# Properties predicted by machine learning for known or invented materials

I-43m Li3NbO4(110) on I-42d MgGeAs2(001)
functional: ML-r2SCAN+rVV10 with HSE06 band edges
valence band lineup (Li3NbO4 measured from MgGeAs2): -3.66 eV